Machine-learning estimates, not calculations

[surrogate r2SCAN+rVV10] Fm-3m K2SiF6(111) on Pnnm FeP2(001): work of separation per unit area = 0.5 J/m2
[surrogate r2SCAN+rVV10] C2/m As2Te3(001) on P21/c Ba2Bi2O5(100): work of separation per unit area = 0.5 J/m2
[surrogate r2SCAN+rVV10] Fd-3m LiGa(100) on Pm-3m TiIr3(100): work of separation per unit area = 3.8 J/m2
[surrogate r2SCAN+rVV10] Ti4O5(100) on top of CaO2(001) (remark: this method failed a lab check: work of separation): work of separation per unit area = 5.1 J/m2